These calculated values have been blurred a little, so none is exact

1. polar orthorhombic HfO2, complex of substitutional Sr on the Hf site and substitutional N on the O site at nearest-neighbour separation: approximate HSE06 binding energy (positive if they attract) (N_O(0) + Sr_Hf(-2) → N_O–Sr_Hf(-2)) 0.25 eV